Machine-learning estimates, not calculations

I4/mmm Pa(101) on Cmcm Fe3Al2Si4(001)
functional: surrogate r2SCAN+rVV10
work of separation: 4.4 J/m²

P-3m1 CaMg2Bi2(0001) on Fddd RuAl2(001)
functional: surrogate r2SCAN+rVV10
work of separation: 1.5 J/m²

orthorhombic ThS₂(001)/cubic PbS(100) interface
functional: surrogate r2SCAN+rVV10
work of separation: 0.7 J/m²

P63/mcm Zr5Si3(10-10) on Pm-3m CoGa(110)
functional: surrogate r2SCAN+rVV10
work of separation: 3.7 J/m²

cubic Fe(100)/hexagonal Mo₂GaC(0001) interface
functional: surrogate r2SCAN+rVV10
work of separation: 5 J/m²

t-HfO₂(100)/cubic CaO(100) interface
functional: surrogate r2SCAN+rVV10
work of separation: 1.9 J/m²

cubic ZrO₂(111)/cubic CsH(100) interface
functional: surrogate r2SCAN+rVV10
work of separation: 0.3 J/m²

hexagonal Co(0001)/rhombohedral NaRhO₂(101̄4) interface
functional: surrogate r2SCAN+rVV10
remark: this method failed a lab check: work of separation
work of separation: 1.9 J/m²

orthorhombic GeSe(100)/hexagonal Al₅C₃N(0001) interface
functional: surrogate r2SCAN+rVV10
work of separation: 0.6 J/m²

D03 LaMg₃(111)/trigonal CaZn₂As₂(0001) interface
functional: surrogate r2SCAN+rVV10
remark: this method failed a lab check: work of separation
work of separation: 1.7 J/m²

tetragonal WB(001)/tetragonal SrNb₄O₆(001) interface
functional: surrogate r2SCAN+rVV10
work of separation: 1.5 J/m²

CsCl-type TbMg(111)/CsCl-type YbPd(111) interface
functional: surrogate r2SCAN+rVV10
work of separation: 2.4 J/m²